compound	space group	functional	remark	highest zone-center phonon frequency [cm⁻¹]
monoclinic ZrRhAlO5	P21/c, No. 14	ML-r2SCAN meta-GGA	without LO-TO splitting	796
hexagonal AgBr (silver monobromide)	P63/mmc, No. 194	ML-r2SCAN meta-GGA	without LO-TO splitting	133
hexagonal VRu4Zr9	P63/mmc, No. 194	ML-r2SCAN meta-GGA	without LO-TO splitting	249
monoclinic Rh12CuAl2Ba15	P2/m, No. 10	ML-r2SCAN meta-GGA	without LO-TO splitting	309
orthorhombic Y4RaBaO8	Pmc21, No. 26	ML-r2SCAN meta-GGA	without LO-TO splitting	608
tetragonal MgCa3Te4	I-42m, No. 121	ML-r²SCAN+rVV10	without LO-TO splitting	246
hexagonal LiDy3SiS7	P63, No. 173	ML-r2SCAN meta-GGA	without LO-TO splitting	575
tetragonal Li2NiO9N2	I4cm, No. 108	ML-r²SCAN+U	without LO-TO splitting	1821
tetragonal GaPtC4	I41md, No. 109	ML-r2SCAN meta-GGA	without LO-TO splitting	1810
tetragonal Ga4In2Si3Cl2O12F4	I4/mmm, No. 139	ML-r2SCAN meta-GGA	without LO-TO splitting	1054
tetragonal ZrCrSbO6	P42nm, No. 102	ML-PBEsol+U	without LO-TO splitting	780
orthorhombic NpScLiS4	Imma, No. 74	ML-r2SCAN meta-GGA	without LO-TO splitting	368